Surrogate-model predictions

compound, symmetry, system, functional, result
BN, F-43m, Ca on B's site next to S on N's site, surrogate HSE06, "pair binding energy (neutral pair from neutral constituents, energy cost of separating the pair) 5.37 eV"
bromellite (BeO), -, Ga–N defect pair (Ga(Be)–N(O)), surrogate HSE06, "pair binding energy (Fermi energy at the valence band edge, energy cost of separating the pair) -1.42 eV"
3C-SiC, F-43m, Cr on C's site next to Pt on Si's site, surrogate HSE06, "pair binding energy ((Cr(C)-Pt(Si))^• formed from Cr(C)^• + Pt(Si)^×, energy cost of separating the pair) 1.95 eV"
wurtzite AlN, P63mc, P on N's site next to interstitial N, estimated HSE06, "pair binding energy ((P(N)-N(i))^•• formed from P(N)^• + N(i)^•, energy cost of separating the pair) 1.66 eV"